Output of a DFT surrogate for known or invented materials (not first-principles results)

Rh6PrGe4 (P-6m2, No. 187)
functional: ML-r2SCAN
remark: probably metallic, and in good metals electrons carry most of the heat
glass limit of κ_lat: 1.0 W m-1 K-1

Cu7Ba5 (Cc, No. 9)
functional: ML-r2SCAN
optical reflectivity R at 633 nm: 57 %

Zn4Pt (I4/m, No. 87)
functional: ML-r2SCAN
solar absorptance of an opaque sample: 30 %

Nb2Cs3S11 (C2/c, No. 15)
functional: ML-r2SCAN+rVV10 shifted to the HSE06 gap
n∞: 2.3